ML-r²SCAN+rVV10 with HSE06 band edges predicts that the Ru (0001)/YAlO3 (001) interface has an electron injection barrier of 3.54 eV.

ML-r²SCAN+rVV10 predicts that amorphous Ca0.73Al0.13Ge0.08P0.06Ox (remark: a learned potential made the glass) has a ΔE_form of -3.06 eV/atom.

ML-r²SCAN and r²SCAN+rVV10 gives Ba3Mg6Te10RuSe in #31 an electronic contribution to the dielectric constant of 6.74.

ML-DFT-r2SCAN gives amorphous Co50Al36B14 (remark: a learned potential made the glass) a mass density of 6.09 g/cm^3.

ML-DFT-r2SCAN gives Fe3Sn4 in #12 a G-modulus of 44.0 GPa.

ML-r²SCAN+rVV10 with HSE06 band edges predicts that the orthorhombic Rh2S3 (001)/rhombohedral RbTmS2 (0001) heterointerface (remark: 4f levels left out) has a valence band offset ΔEv (positive if lower in RbTmS2) of -0.52 eV.

ML-DFT-r2SCAN predicts that the (101) surface of Sc8Ni4RuRh6 in #139 has a surface energy σ of 2.02 J m⁻².

ML-r²SCAN+rVV10 gives F-43m ZnS(110) on Fm-3m K2Pt(110), fit 2 (remark: this method failed a lab check) a W_sep of 0.84 J m⁻².